According to ML-r2SCAN+U+rVV10 and HSE06, MgNi2F6 (space group #162) has a RI of 1.509.

At the ML-r2SCAN level, Ga6UO12 (space group #148) shows a RI of 2.11.

At the ML-HSE06 level, CrGeVO6 (space group P42nm) shows a RI of 2.56.

At the ML-r2SCAN and r2SCAN+rVV10 level, FrAl5S8 (space group #12) shows a RI of 2.32.

At the ML-r2SCAN and r2SCAN+rVV10 level, RaSnCSe (space group #62) shows a RI of 2.63.

At the ML-HSE06, of the electrons alone, at long wavelengths level, Ba3SrTa2O9 (space group P-3m1) shows a RI of 1.96.

According to ML-r2SCAN, Ga2S3 (space group #9) has a RI of 2.35.

At the ML-HSE06 level, ScNiSb (space group F-43m) shows a RI of 3.92.

According to ML-r2SCANh, of the electrons alone, at long wavelengths, KLi4W2NO11 (space group #5) has a RI of 1.68.

According to ML-r2SCAN, InTa3(PO4)6 (space group #146) has a RI of 1.74.

At the ML-r2SCAN level, olivine-type Mg2SnS4 shows a RI of 2.24.

At the ML-HSE06 level, Hg3O4 (space group #135) shows a RI of 2.30.

At the ML-r2SCAN level, Cd(OH)2 (space group Cm) shows a RI of 1.79.

At the ML-HSE06 level, AlPO3 (space group #148) shows a RI of 1.70.

According to ML-HSE06, NaCl-type BeS has a RI of 2.44.

According to ML-HSE06, Cr2Ge3O12 (space group #60) has a RI of 1.97.

At the ML-HSE06 level, NiSrMn2O6 (space group P63/mmc) shows a RI of 2.26.

According to ML-HSE06, SrHgGeO6 (space group #149) has a RI of 2.04.

According to ML-r2SCAN+U and HSE06, Bi6Sb4Mo10O35 (space group I41/a) has a RI of 2.55.

According to ML-HSE06, Ca6BiFe(BO3)6 (space group #148) has a RI of 1.83.

According to ML-HSE06, Ba2ScAlSe5 (space group #36) has a RI of 2.36.

According to ML-PBEsol+U, Ba3Cu2O4F2 (space group #139) has a RI of 2.37.

At the ML-HSE06 level, OsSi2P4 (space group #123) shows a RI of 3.60.

At the ML-HSE06 level, Zn4W2O9 (space group #15) shows a RI of 2.23.